Machine-learning estimates, not calculations

monoclinic HfO2 (P21/c), La on the Hf sublattice next to the P-on-Hf substitution
functional: ML-predicted HSE06
remark: shallow levels aren't counted
ε(-2/-4) referenced to the valence band edge: 5.26 eV